A fitted model's guesses for possibly hypothetical materials (not calculations).

alpha-platinum(IV) oxide (P6₃mc), at 300 K; ML-r2SCAN+rVV10; isotopically pure lattice thermal conductivity 191 W/m-K
GeNbO₄ (P1), temperature: 300; ML-DFT (r2SCAN); isotope-pure κph at T = 300 K, averaged over directions (BTE, r2SCAN) 4.1 W/m-K
NaY₆Hg₄F₂₇ (Cc); ML-DFT (r2SCAN); isotope-pure κph at T = 300 K, averaged over directions (BTE, r2SCAN) 1.14 W/m-K
Li2CdSiO4 (I-42m); ML-DFT (r2SCAN); isotope-pure κph at T = 300 K, averaged over directions (BTE, r2SCAN) 9.2 W/m-K
BiPO₂F₂ (I4₁md), temperature: 300; ML-DFT (r2SCAN); isotope-pure κph at T = 300 K, averaged over directions (BTE, r2SCAN) 1.40 W/m-K
CeSc₂Bi₂IO₇ (C2), at 300 K; ML-DFT (r2SCAN); isotopically pure lattice thermal conductivity 2.07 W/m-K
RbAlSi (P63/mmc), at 300 K; ML-DFT (r2SCAN); isotopically pure lattice thermal conductivity 6.2 W/m-K
Sr₅CeNpScP₇ (P1), at 300 K; ML-r2SCAN+rVV10; isotopically pure lattice thermal conductivity 4.4 W/m-K
Sr₄Ca₂NdAgHf₈O₂₄ (Pm); ML-DFT (r2SCAN); isotope-pure κph at T = 300 K, averaged over directions (BTE, r2SCAN) 1.95 W/m-K
Ce₃AuGeS₇ (P6₃), at 300 K; ML-DFT (r2SCAN); isotopically pure lattice thermal conductivity 1.80 W/m-K
inverse perovskite Sr₃GeO (Pnma); ML-DFT (r2SCAN); isotope-pure κph at T = 300 K, averaged over directions (BTE, r2SCAN) 1.94 W/m-K
Ba₃AsP (Pnma), temperature: 300; ML-DFT (r2SCAN); isotope-pure κph at T = 300 K, averaged over directions (BTE, r2SCAN) 0.80 W/m-K
calcium thioaluminate (CaAl₂S₄) (Cccm); ML-r2SCAN+rVV10; isotope-pure κph at T = 300 K, averaged over directions (BTE, r2SCAN) 3.6 W/m-K
Ba3Ca3Al4P12H12O36 (P-1), at 300 K; ML-DFT (r2SCAN); isotopically pure lattice thermal conductivity 2.09 W/m-K
GdNbO4 (P42/mnm), temperature: 300; ML-DFT (r2SCAN); isotope-pure κph at T = 300 K, averaged over directions (BTE, r2SCAN) 4.3 W/m-K
Ag₂MgF₈ (P2₁/c), at 300 K; ML-DFT (r2SCAN); isotopically pure lattice thermal conductivity 1.99 W/m-K
Ag₂B₂Se₃S (C2), at 300 K; ML-DFT (r2SCAN); isotopically pure lattice thermal conductivity 0.93 W/m-K
CaAl₂Se₄ (I4/m), temperature: 300; ML-r2SCAN+rVV10; isotope-pure κph at T = 300 K, averaged over directions (BTE, r2SCAN) 1.87 W/m-K
Eu2H3Cl (P-3m1), at 300 K; ML-DFT (r2SCAN); isotopically pure lattice thermal conductivity 2.98 W/m-K
K₂ZnGeTe₄ (I4̄2m); ML-r2SCAN+rVV10; isotope-pure κph at T = 300 K, averaged over directions (BTE, r2SCAN) 1.38 W/m-K
Mg₂Al₂Te₂S₃ (P3̄m1), at 300 K; ML-r2SCAN+rVV10; isotopically pure lattice thermal conductivity 4.3 W/m-K
YLuZnO₄ (P3m1), temperature: 300; ML-DFT (r2SCAN); isotope-pure κph at T = 300 K, averaged over directions (BTE, r2SCAN) 9.7 W/m-K
AlVSe₂O₈ (P2₁/c), at 300 K; ML-r2SCAN+U; isotopically pure lattice thermal conductivity 3.8 W/m-K
CsK₂IrH₆ (Fm3̄m), temperature: 300; ML-DFT (r2SCAN); isotope-pure κph at T = 300 K, averaged over directions (BTE, r2SCAN) 3.18 W/m-K
Cu₃HgMg₂GaSiTe₈ (P4̄), temperature: 300; ML-DFT (r2SCAN); isotope-pure κph at T = 300 K, averaged over directions (BTE, r2SCAN) 2.28 W/m-K
lead monoxide (PbO) (P6₃mc), at 300 K; ML-DFT (r2SCAN); isotopically pure lattice thermal conductivity 5.4 W/m-K
Y₂MgTe₄ (Imma), at 300 K; ML-r2SCAN+rVV10; isotopically pure lattice thermal conductivity 2.99 W/m-K
Sc2CuAuO4 (Ama2), at 300 K; ML-DFT (r2SCAN); isotopically pure lattice thermal conductivity 9.3 W/m-K
Er₃CuSiS₇ (P6₃), at 300 K; ML-r2SCAN+rVV10; isotopically pure lattice thermal conductivity 2.14 W/m-K
LiNi4CoO6 (C2/m); ML-r2SCAN+rVV10; isotope-pure κph at T = 300 K, averaged over directions (BTE, r2SCAN) 20.8 W/m-K
VO(TaO₄) (P4/n), at 300 K; ML-r2SCAN+rVV10; isotopically pure lattice thermal conductivity 6.4 W/m-K
HgMnGa₄Se₈ (P4̄), at 300 K; ML-r2SCAN+rVV10; isotopically pure lattice thermal conductivity 2.38 W/m-K